Output of a DFT surrogate for materials that may not exist (not calculations)

CaO (100)/Ge (100) interface by ML-r2SCAN+rVV10 with HSE06 band edges → valence offset (film less substrate) -3.22 eV
Gd$_3$NbO$_7$ (010)/Cu$_3$NbS$_4$ (100) interface by ML-r2SCAN+rVV10 with HSE06 band edges (remark: 4f levels left out) → valence offset (film less substrate) -1.09 eV